Task: estimate the ML-r2SCAN meta-GGA result for Ba2InO3Cl [P4/nmm] (T = 300 K).
Answer: heat capacity weighted anharmonic linewidth percent of frequency 5.41